{"formula": "Au3P4Tb3", "sg": "I-43d", "case": "at a temperature of 300 K", "xc": "ML-r2SCAN", "isotopically pure lattice thermal conductivity [W/(m K)]": 1.3}
{"formula": "NaTi2N3", "sg": "I4/mmm", "case": "temperature: 300", "xc": "ML-r2SCAN", "mean lattice thermal conductivity with one isotope of each element at 300 K by the Boltzmann equation in r2SCAN [W/(m K)]": 15}
{"formula": "beta-lead orthovanadate", "case": "at a temperature of 300 K", "xc": "ML-r2SCAN", "isotopically pure lattice thermal conductivity [W/(m K)]": 0.8}
{"formula": "NdO6PdSb", "sg": "P312", "case": "at a temperature of 300 K", "xc": "ML-r2SCAN", "isotopically pure lattice thermal conductivity [W/(m K)]": 10}
{"formula": "Ag3Cl6F7GaRb", "sg": "Ccce", "case": "at a temperature of 300 K", "xc": "ML-r2SCAN", "isotopically pure lattice thermal conductivity [W/(m K)]": 0.6}
{"formula": "Cs3TlNd4Te8", "sg": "R-3m", "case": "temperature: 300", "xc": "ML-r2SCAN+rVV10", "mean lattice thermal conductivity with one isotope of each element at 300 K by the Boltzmann equation in r2SCAN [W/(m K)]": 0.9}
{"formula": "MnO3V", "sg": "Cmcm", "case": "at a temperature of 300 K", "xc": "ML-r2SCAN+U", "isotopically pure lattice thermal conductivity [W/(m K)]": 8}
{"formula": "MgHPO3·H2O", "sg": "Ama2", "case": "at a temperature of 300 K", "xc": "ML-r2SCAN+U", "isotopically pure lattice thermal conductivity [W/(m K)]": 3.2}
{"formula": "LaS5SiY", "sg": "C2/c", "case": "temperature: 300", "xc": "ML-r2SCAN+rVV10", "mean lattice thermal conductivity with one isotope of each element at 300 K by the Boltzmann equation in r2SCAN [W/(m K)]": 1.5}
{"formula": "LaMg9N15Ti2Zr4", "sg": "C2/m", "case": "temperature: 300", "xc": "ML-r2SCAN", "mean lattice thermal conductivity with one isotope of each element at 300 K by the Boltzmann equation in r2SCAN [W/(m K)]": 5}
{"formula": "HfLi2MgO4", "sg": "P2/c", "case": "at a temperature of 300 K", "xc": "ML-r2SCAN", "isotopically pure lattice thermal conductivity [W/(m K)]": 4}
{"formula": "Ca7CdO8", "sg": "P4/mmm", "xc": "ML-r2SCAN", "mean lattice thermal conductivity with one isotope of each element at 300 K by the Boltzmann equation in r2SCAN [W/(m K)]": 12}
{"formula": "La3O7Sb", "sg": "Cmcm", "case": "at a temperature of 300 K", "xc": "ML-r2SCAN", "isotopically pure lattice thermal conductivity [W/(m K)]": 2.5}
{"formula": "KMg2(BO3)Br2", "sg": "R32", "xc": "ML-r2SCAN", "mean lattice thermal conductivity with one isotope of each element at 300 K by the Boltzmann equation in r2SCAN [W/(m K)]": 1.8}
{"formula": "Ca6Ga3P3Br8N4", "sg": "P3m1", "xc": "ML-r2SCAN", "mean lattice thermal conductivity with one isotope of each element at 300 K by the Boltzmann equation in r2SCAN [W/(m K)]": 2.7}
{"formula": "BaBi4S8Sr2Te2", "sg": "P21/c", "xc": "ML-r2SCAN", "mean lattice thermal conductivity with one isotope of each element at 300 K by the Boltzmann equation in r2SCAN [W/(m K)]": 0.9}
{"formula": "CN6", "sg": "R-3m", "case": "at a temperature of 300 K", "xc": "ML-r2SCAN", "isotopically pure lattice thermal conductivity [W/(m K)]": 4}
{"formula": "Bi2CdCo2S2Se", "sg": "P213", "case": "temperature: 300", "xc": "ML-r2SCAN+rVV10", "mean lattice thermal conductivity with one isotope of each element at 300 K by the Boltzmann equation in r2SCAN [W/(m K)]": 2.9}
{"formula": "NaPrTe2", "sg": "R-3m", "case": "temperature: 300", "xc": "ML-r2SCAN+rVV10", "mean lattice thermal conductivity with one isotope of each element at 300 K by the Boltzmann equation in r2SCAN [W/(m K)]": 2.3}
{"formula": "BCsO3Rb2", "sg": "Pmmn", "xc": "ML-r2SCAN", "mean lattice thermal conductivity with one isotope of each element at 300 K by the Boltzmann equation in r2SCAN [W/(m K)]": 0.8}
{"formula": "Rb4TiPdCl6F6", "sg": "R-3", "case": "at 300 K", "xc": "ML-r2SCAN+rVV10", "isotopically pure lattice thermal conductivity [W/(m K)]": 0.6}
{"formula": "Al2Cd3Se6", "sg": "R3", "case": "at a temperature of 300 K", "xc": "ML-r2SCAN+rVV10", "isotopically pure lattice thermal conductivity [W/(m K)]": 2.5}
{"formula": "LaSiAsO6", "sg": "P-31c", "xc": "ML-r2SCAN", "mean lattice thermal conductivity with one isotope of each element at 300 K by the Boltzmann equation in r2SCAN [W/(m K)]": 11}
{"formula": "Ba3O9Sc2W", "sg": "P-3m1", "case": "at a temperature of 300 K", "xc": "ML-r2SCAN", "isotopically pure lattice thermal conductivity [W/(m K)]": 5}
{"formula": "B2O6SnSr", "sg": "R-3", "case": "temperature: 300", "xc": "ML-r2SCAN", "mean lattice thermal conductivity with one isotope of each element at 300 K by the Boltzmann equation in r2SCAN [W/(m K)]": 8}
{"formula": "Sr6MnIn(AlF3)6", "sg": "P-1", "case": "at 300 K", "xc": "ML-r2SCAN+U", "isotopically pure lattice thermal conductivity [W/(m K)]": 1.1}
{"formula": "AsCr2HK2O10", "sg": "P32", "case": "at a temperature of 300 K", "xc": "ML-r2SCAN", "isotopically pure lattice thermal conductivity [W/(m K)]": 0.8}
{"formula": "BaPtNpO6", "sg": "P312", "xc": "ML-r2SCAN", "mean lattice thermal conductivity with one isotope of each element at 300 K by the Boltzmann equation in r2SCAN [W/(m K)]": 4}
{"formula": "Ca2CrMgO6", "sg": "P21/c", "xc": "ML-r2SCAN", "mean lattice thermal conductivity with one isotope of each element at 300 K by the Boltzmann equation in r2SCAN [W/(m K)]": 5}
{"formula": "BiCaDy3S6Te", "sg": "P-1", "case": "at a temperature of 300 K", "xc": "ML-r2SCAN+rVV10", "isotopically pure lattice thermal conductivity [W/(m K)]": 2.4}
{"formula": "Ba2O7Ta2", "sg": "Cmc21", "case": "at a temperature of 300 K", "xc": "ML-r2SCAN", "isotopically pure lattice thermal conductivity [W/(m K)]": 2.8}
{"formula": "AlF5Mn", "sg": "C2/c", "case": "at a temperature of 300 K", "xc": "ML-r2SCAN+U", "isotopically pure lattice thermal conductivity [W/(m K)]": 2.8}